non-crystalline zirconium germanium lanthanum zinc oxide (Ge/(Zr+Ge+La+Zn) = 0.18, La/(Zr+Ge+La+Zn) = 0.13, Zn/(Zr+Ge+La+Zn) = 0.06) was studied in ML-r2SCAN (remark: a learned potential made the glass), where its ε_s equals 20.2. non-crystalline hafnium titanium lanthanum oxide (Ti/(Hf+Ti+La) = 0.36, La/(Hf+Ti+La) = 0.27) was studied in ML-r2SCAN (remark: a learned potential made the glass), where its ε_s equals 23.1. non-crystalline indium germanium zinc oxide (Ge/(In+Ge+Zn) = 0.35, Zn/(In+Ge+Zn) = 0.11) was studied in ML-r2SCAN (remark: a learned potential made the glass), where its ε_s equals 13.1. non-crystalline silicon calcium lithium oxide (Ca/(Si+Ca+Li) = 0.3, Li/(Si+Ca+Li) = 0.18) was studied in ML-r2SCAN (remark: a learned potential made the glass), where its ε_s equals 7.6. Within ML-r2SCAN, amorphous Zr46Ti24Hf22Ta8 oxide (remark: a learned potential made the glass) is found to have an ε_s of 23.2. Within ML-r2SCAN, non-crystalline Se-Ga-Sb (24 at.% Ga and 22 at.% Sb, balance Se) (remark: a learned potential made the glass) is found to have an ε_s of 19.2. Within ML-r2SCAN, non-crystalline tantalum lanthanum oxide (Ta0.87La0.13O2.37) (remark: a learned potential made the glass) is found to have an ε_s of 19.4. non-crystalline silicon magnesium aluminum oxide (Mg/(Si+Mg+Al) = 0.43, Al/(Si+Mg+Al) = 0.08) was studied in ML-r2SCAN (remark: a learned potential made the glass), where its ε_s equals 6.80. non-crystalline bismuth silicon oxide (Bi0.79Si0.21O1.605) was studied in ML-r2SCAN (remark: a learned potential made the glass), where its ε_s equals 22.3. non-crystalline S-Te-P (34 at.% Te and 26 at.% P, balance S) was studied in ML-r2SCAN (remark: a learned potential made the glass), where its ε_s equals 15.8. amorphous Ag32Ge50Te18 was studied in ML-r2SCAN (remark: a learned potential made the glass), where its ε_s equals 28.2. Within ML-r2SCAN, non-crystalline aluminum silicon zirconium oxide (Si/(Al+Si+Zr) = 0.18, Zr/(Al+Si+Zr) = 0.16) (remark: a learned potential made the glass) is found to have an ε_s of 9.5. Within ML-r2SCAN, non-crystalline titanium hafnium oxide (Ti0.63Hf0.37O2) (remark: a learned potential made the glass) is found to have an ε_s of 25.5. non-crystalline Te-Ta (11 at.% Ta, balance Te) was studied in ML-r2SCAN (remark: a learned potential made the glass), where its ε_s equals 33.8. amorphous Ga26Ge21Te44Se9 was studied in ML-r2SCAN (remark: a learned potential made the glass), where its ε_s equals 18.5. amorphous La83Ag17 oxide was studied in ML-r2SCAN (remark: a learned potential made the glass), where its ε_s equals 25.3. non-crystalline silicon sodium germanium oxide (Na/(Si+Na+Ge) = 0.28, Ge/(Si+Na+Ge) = 0.08) was studied in ML-r2SCAN (remark: a learned potential made the glass), where its ε_s equals 5.35. amorphous As11Se53Te36 was studied in ML-r2SCAN (remark: a learned potential made the glass), where its ε_s equals 20.5. Within ML-r2SCAN, amorphous Si75Ni25 oxynitride with 30% N (remark: a learned potential made the glass) is found to have an ε_s of 6.42. Within ML-r2SCAN, non-crystalline SiAlON (25.9 at.% Si, 10.6 at.% Al, 55.3 at.% O and 8.3 at.% N) (remark: a learned potential made the glass) is found to have an ε_s of 5.32. Within ML-r2SCAN, non-crystalline aluminum gallium oxide (Al0.7Ga0.3O1.5) (remark: a learned potential made the glass) is found to have an ε_s of 9.4. non-crystalline HfYTiON (26.7 at.% Hf, 4.7 at.% Y, 4.7 at.% Ti, 52.5 at.% O and 11.5 at.% N) was studied in ML-r2SCAN (remark: a learned potential made the glass), where its ε_s equals 22.2. Within ML-r2SCAN, non-crystalline C-B-Ta (27 at.% B and 21 at.% Ta, balance C, 2.970 g/cc) (remark: a learned potential made the glass) is found to have an ε_s of 15.5. amorphous Sn65Ga26W9 oxide was studied in ML-r2SCAN (remark: a learned potential made the glass), where its ε_s equals 13.9. Within ML-r2SCAN, non-crystalline hafnium sodium niobium tantalum oxide (Na/(Hf+Na+Nb+Ta) = 0.23, Nb/(Hf+Na+Nb+Ta) = 0.18, Ta/(Hf+Na+Nb+Ta) = 0.04) (remark: a learned potential made the glass) is found to have an ε_s of 17.2. Within ML-r2SCAN, non-crystalline Se-Ge-As-S (8 at.% Ge, 8 at.% As and 4 at.% S, balance Se) (remark: a learned potential made the glass) is found to have an ε_s of 8.4. non-crystalline indium aluminum tungsten oxide (Al/(In+Al+W) = 0.22, W/(In+Al+W) = 0.16) was studied in ML-r2SCAN (remark: a learned potential made the glass), where its ε_s equals 14.9. Within ML-r2SCAN, non-crystalline Se-Ge-Te (31 at.% Ge and 18 at.% Te, balance Se) (remark: a learned potential made the glass) is found to have an ε_s of 11.6. Within ML-r2SCAN, non-crystalline hafnium zinc oxide (Hf0.77Zn0.23O1.77) (remark: a learned potential made the glass) is found to have an ε_s of 18.6. non-crystalline indium gallium tungsten tin oxide (Ga/(In+Ga+W+Sn) = 0.2, W/(In+Ga+W+Sn) = 0.19, Sn/(In+Ga+W+Sn) = 0.13) was studied in ML-r2SCAN (remark: a learned potential made the glass), where its ε_s equals 14.8. non-crystalline indium silicon boron oxide (Si/(In+Si+B) = 0.22, B/(In+Si+B) = 0.16) was studied in ML-r2SCAN (remark: a learned potential made the glass), where its ε_s equals 11.4. Within ML-r2SCAN, amorphous Al86Bi14 oxide (remark: a learned potential made the glass) is found to have an ε_s of 10.7.